Learned estimates of DFT results for known or invented materials (not calculations).

Calculations on Al5 Rh4 Si3 [R-3] with ML-r2SCAN+rVV10 yield a bulk modulus of 169 GPa.
With ML-r2SCAN+rVV10, we obtain for As1 Co2 Pt6 Sn1 Y1 [Cmc21] a bulk modulus of 185 GPa.
Calculations on Ga1 Pt5 Sb1 [P4/mmm] with ML-DFT-r2SCAN yield a bulk modulus of 204 GPa.
Calculations on Ag1 Ge1 Mg1 Pd4 Sn1 [R-3m] with ML-DFT-r2SCAN yield a bulk modulus of 129 GPa.